Machine-learning estimates, not calculations

Calculations on Fm-3m HfO2(111) on Pnnm OsAs2(010) with ML-estimated r2SCAN+rVV10 yield an ideal work of separation of 0.81 J m-2.
With ML-estimated r2SCAN+rVV10, we obtain for Fm-3m TiN(100) on Fd-3m HfW2(100) an ideal work of separation of 2.69 J m-2.